Surrogate-model predictions

Formula, Symmetry, System, Method, Remark, Result
ZnO, -, defect pair of Mn at an interstitial site and a Sn dopant on a Zn site, ML-predicted hybrid DFT (HSE06), -, binding energy (positive if they attract) (Fermi level at the conduction band's bottom) 0.76 eV
GaN, -, defect pair of Li at an interstitial site and an O dopant on a N site, ML-predicted hybrid DFT (HSE06), -, binding energy (positive if they attract) (O_N(+1) + Li_i(+1) → O_N–Li_i(+2)) -0.55 eV
4H-SiC, P63mc, Fe on C's site next to O on C's site, ML-predicted hybrid DFT (HSE06), -, binding energy (positive if they attract) (Fe_C(-2) + O_C(0) → Fe_C–O_C(-2)) 1.39 eV
Ge, -, defect pair of Cu at an interstitial site and a substitutional Zn dopant, ML-estimated hybrid DFT (HSE06), -, binding energy (positive if they attract) (between neutral defects) 1.52 eV
monoclinic Ga₂O₃, -, defect pair of a Si dopant on a Ga site and a Re dopant on a Ga site, ML-hybrid DFT (HSE06), shallow levels aren't counted, transition level above valence band (+3/+2) 2.23 eV
AlAs, -, "Al-vacancy-assisted migration of Al-site Zr, doubly negative", surrogate DFT (r2SCAN), -, migration barrier 1.96 eV
diamond cubic Si, Fd-3m, Ge on Si's site next to Pd on Si's site, surrogate hybrid DFT (HSE06), -, binding energy (positive if they attract) (Ge_Si(0) + Pd_Si(+2) → Ge_Si–Pd_Si(+2)) 0.04 eV
monoclinic ZrO2, P21/c, P on Zr's site next to Ta on Zr's site, ML-estimated hybrid DFT (HSE06), shallow levels aren't counted, transition level above valence band (+2/0) 4 eV
cubic In₂O₃, -, defect pair of a Ti dopant on an In site and an In antisite on the O site, ML-predicted hybrid DFT (HSE06), -, binding energy (positive if they attract) (between neutral defects) 1.68 eV
HfO₂, Pca2₁, defect pair of Li at an interstitial site and an Y dopant on a Hf site, estimated hybrid DFT (HSE06), -, binding energy (positive if they attract) (Y_Hf(-1) + Li_i(+1) → Y_Hf–Li_i(0)) 0.27 eV
zinc-blende InP, F-43m, Ge on In's site next to interstitial Ni, estimated hybrid DFT (HSE06), -, binding energy (positive if they attract) (Fermi level at the conduction band's bottom) 0.14 eV
2H-MoS₂, P6₃/mmc, defect pair of a Se dopant on a S site and a P dopant on a S site, ML-estimated hybrid DFT (HSE06), -, binding energy (positive if they attract) (between neutral defects) -0.04 eV
zinc-blende SiGe, F-43m, "interstitial F next to interstitial Ni, an ordered alloy", surrogate hybrid DFT (HSE06), -, binding energy (positive if they attract) (F_i(-1) + Ni_i(0) → F_i–Ni_i(-1)) 0.26 eV
GaAs, -, defect pair of a Sr dopant on a Ga site and a Cl dopant on an As site, ML-hybrid DFT (HSE06), -, binding energy (positive if they attract) (Cl_As(+2) + Sr_Ga(-1) → Cl_As–Sr_Ga(+1)) 1.4 eV
2H-WS₂, P6₃/mmc, defect pair of a La dopant on a W site and a C dopant on a S site, ML-hybrid DFT (HSE06), shallow levels aren't counted, transition level below conduction band (0/-1) 0.92 eV
CuAu-type InGaAs₂, -, "defect pair of a Sc dopant on an In site and a S dopant on an As site, ordered alloy", surrogate hybrid DFT (HSE06), -, binding energy (positive if they attract) (S_As(+1) + Sc_In(0) → S_As–Sc_In(+1)) 0.1 eV